amorphous SiO2/HfO2 with an oxide layer of 75% La and 25% Ta
functional: ML-r2SCAN
remark: a learned potential made the glass; this method failed a lab check; the HfO2 is largely crystalline
threshold shift: -0.501 V

orthorhombic AsKS4Sn (Pna21)
functional: ML-r2SCAN+rVV10
hole mass: 1.44 m_e

Fe89Ni11 glass
functional: ML-r2SCAN
remark: a learned potential made the glass; the modulus is about 15% above a fully relaxed glass's
Young's modulus: 148 GPa

trigonal Co5Fe3Ru6Si (P-3m1)
functional: ML-PBEsol+SOC
resistivity at 300 K: 40.2 μΩ cm

Mo2B on AlP(001)
functional: ML-r2SCAN
interface energy: 1.60 J/m²

triclinic BaIrMn7O21Sr6 (P-1), (Ir_Mn + Mn_Ir) defect complex, charge: 0
functional: ML-r2SCAN+U
energy to exchange two nearby atoms: 0.12 eV

Hf7Si16As77 glass
functional: ML-r2SCAN+rVV10
remark: a learned potential made the glass
Young's modulus: 39.4 GPa

amorphous Ca55Si45 oxide
functional: ML-r2SCAN with HSE06's shift
remark: a learned potential made the glass; this method failed a lab check
estimated Tauc gap: 6.10 eV

TeO2F2 (I41md)
functional: ML-r2SCAN
shear modulus: 42.1 GPa

trigonal Al3Ga5 (P3m1)
functional: ML-r2SCAN+rVV10
formation energy: 0.08 eV/atom

monoclinic AlPS4 (C2/m)
functional: ML-HSE06
electronic permittivity: 4.94

AuLu on amorphous ZrO2
functional: ML-r2SCAN
remark: a learned potential made the glass; this method failed a lab check
effective work function: 3.59 eV

monoclinic Au3NiRu (P21/c)
functional: ML-r2SCAN
formation energy: 0.12 eV/atom

tetragonal GeO6TaV (P42nm)
functional: ML-r2SCAN+U
remark: without LO-TO splitting
highest zone-center phonon: 846 cm-1

trigonal B10S2Sc7(0001) surface (P-31m)
functional: ML-r2SCAN+rVV10
work function: 5.11 eV

Ir(111)/monolayer HfSe2
functional: ML-r2SCAN+rVV10
unrelaxed work of separation: 1.15 J/m²

film of La(111) on rock salt-structured BaO(110)
functional: ML-r2SCAN+rVV10 with HSE06 band edges
electron barrier: -0.10 eV

monoclinic S10Se3Sn8Te3 (C2/m)
functional: ML-r2SCAN+rVV10
formation energy: -0.41 eV/atom

hexagonal C (P63/mmc), Pt in dilute solid solution
functional: ML-r2SCAN+rVV10
heat of solution from its element: 5.94 eV

orthorhombic AsSbZn (Pna21)
functional: ML-r2SCAN
estimated band gap: 0.81 eV

Nb(110) on Bi2TeO5(100)
functional: ML-r2SCAN+rVV10
remark: this method failed a lab check
work of separation: 3.76 J/m²

SrYCoO4 (Aem2), (100) surface
functional: ML-r2SCAN+U+rVV10
surface energy: 1.50 J/m2

(HfO2)0.72(TiO2)0.19(ZrO2)0.09 glass
functional: ML-r2SCAN+rVV10
remark: a learned potential made the glass
formation energy: -3.65 eV/atom

In0.625Al0.375P/In0.125Al0.75Ga0.125As on In0.25Al0.75As(001)
functional: ML-HSE06+SOC
remark: this method failed a lab check
hole barrier from the first layer into the second: -0.27 eV

trigonal AsGe3Te6 (P-3), neutral point defect V_{Te}, Te-rich
functional: ML-r2SCAN
formation energy: 0.69 eV

monoclinic B2Ba2O9Sb2Si (P21)
functional: ML-r2SCAN
hole mass: 1.58 m_e

Tl in Cu at 450 K
functional: ML-r2SCAN
free energy of segregation to grain boundaries: -0.76 eV

monoclinic AsBePSn (Cc), point defect Se_{As}
functional: an ML model of the study of a defect (r2SCAN, against HSE06's band edges)
remark: further charges may be stable
defect's formation energy in mid-gap, under the growth that favours it: 1.15 eV

Ra2ZnF6 (I4/mmm)
functional: ML-r2SCAN
static dielectric constant: 13.4

TiSb2(110) on MgY2O4(111) (Fd-3m)
functional: ML-r2SCAN+rVV10
remark: this method failed a lab check
work of separation: 1.50 J/m²

amorphous Te23In20Se57
functional: ML-r2SCAN
remark: a learned potential made the glass
static dielectric constant: 22.9

monoclinic CaS8Si2Y2 (Cc), at a temperature of 300 K
functional: ML-r2SCAN
isotopically pure lattice thermal conductivity: 0.55 W/(m K)